At the ML-DFT-r2SCAN level, amorphous Se0.55As0.31S0.14 (remark: a learned potential made the glass) shows a DC dielectric constant of 10.1. At the ML-DFT-r2SCAN level, amorphous Fe77Al16B7 oxide (remark: a learned potential made the glass) shows a DC dielectric constant of 13.1.